Learned estimates of DFT results for real and hypothetical materials (not simulated directly):

Calculations on Ce(001) on BeO(10−10) (wurtzite structure) with ML-r2SCAN+rVV10 (remark: this method failed a lab check) yield a work of separation of 0.9 J/m². Calculations on Cd (0001) deposited on Mo-terminated CuAl2-structured Mo2B (001) with ML-r2SCAN+rVV10 (remark: this method failed a lab check) yield a work of separation of 2.8 J/m². Calculations on Ca(111) on Si-ended W5Si3(110) (W5Si3 structure) with ML-r2SCAN+rVV10 (remark: this method failed a lab check) yield a work of separation of 2.3 J/m². With ML-r2SCAN+rVV10, we obtain for Cu (001) deposited on Sr-terminated orthorhombic perovskite-structured SrZrO3 (101) (remark: this method failed a lab check) a work of separation of 1.1 J/m².